SrTe14P3Pt16Au2 in Pm; ML-r2SCAN meta-GGA; bulk modulus B: 89 GPa
BaN4Al (110) in P4/mmm; ML-r2SCAN meta-GGA; electron work function: 2.2 eV
Hf5SiAg3 in P63/mcm, pair of Ag_Si and Si_Ag antisite defects, charge: 0; ML-r2SCAN meta-GGA; energy required to interchange two atoms on nearby lattice sites: 0.6 eV
CuHgAuSiS4 in I-4; ML-r2SCAN+rVV10; bulk modulus B: 77 GPa
HfZnIn2 (110) in P4/mmm; an ML model of the study of adsorption in HSE06 (starting from r2SCAN's structures); adsorption energy E_ads of OH calculated with the HSE06 hybrid functional: -1.4 eV
amorphous Sb35Te44S21 (at.%); ML-r2SCAN+rVV10 (remark: a learned potential made the glass); density (d): 5.3 g/cm^3
amorphous (ZnO)0.723(TiO2)0.213(Ga2O3)0.064; ML-r2SCAN meta-GGA (remark: a learned potential made the glass); zero-frequency dielectric constant: 16
SrNdCrMnO6 in P21, (100) surface; ML-r2SCAN meta-GGA (remark: 4f levels left out); ionization energy: 5.2 eV